Rough figures, taken from calculations and perturbed at random.

Going by approximate HSE, the binding energy (positive if they attract) (between neutral defects) for La replacing Hf adjacent to a vacancy on the O sublattice in o-hafnium oxide (Pca21) should be about 3.77 eV.
The approximate HSE result for the segregation energy (from the interior of Si0.75Ge0.25) of substitutional In on Ge or Si sites at the Si0.75Ge0.25/Si(110) interface (1.19 × 10¹⁴ atoms per square centimeter) (remark: the alloy is an ordered stand-in) is 0.1 eV.
For the conduction offset (film less substrate) of a cubic C (111)/Bi2Se3 (0001) junction, approximate r²SCAN+rVV10 with HSE06 band edges yields 5.23 eV.
Based on approximate r²SCAN, the partition energy (inside Al0.25Ga0.75N less inside GaN) for Zn replacing Al or Ga at the interface of Al0.25Ga0.75N grown on GaN(0001) (2.85 × 10¹⁴ atoms per square centimeter) is estimated at 0.16 eV.
Turning to F on O's site next to Y on Zr's site in ZrSiO4 (I41/amd), the approximate r²SCAN lowest energy found relative to the nearest pair (charge 0, 4.25 Å apart) amounts to 0.33 eV.
In the case of a ZrSSe/MoSTe heterobilayer (remark: unreliable, as it has next to no gap; this method failed a lab check: barrier for holes), the hole barrier from the lower sheet into the upper from approximate r²SCAN+rVV10 with HSE06 band edges is about 1.5 eV.
Approximate HSE06 + spin-orbit coupling puts the hole barrier from the first layer into the second for In0.8125Al0.1875As0.625P0.375/In0.625Al0.375As on InP(001) at 0.15 eV.
The binding energy (positive if they attract) (between neutral defects) that approximate HSE assigns to F replacing O adjacent to a vacancy on the O sublattice in α-quartz silica (P3221) (remark: the host may rearrange around F_O(0)) is about 0.1 eV.
With approximate HSE, the binding energy (positive if they attract) (between neutral defects) for Al replacing Hf adjacent to interstitial H in monoclinic HZO (Pc, atomically ordered alloy) is 4.8 eV.
The predicted binding energy (positive if they attract) (between neutral defects) for Cd replacing Ga adjacent to interstitial H in wurtzite gallium nitride (P63mc), using approximate HSE, is 3.8 eV.
Modelling the interface of GaAs0.3125Sb0.6875 with In0.25Al0.75Sb on GaSb(001) with approximate HSE06 + spin-orbit coupling, one finds that the electron barrier from the first layer into the second is 0.8 eV.
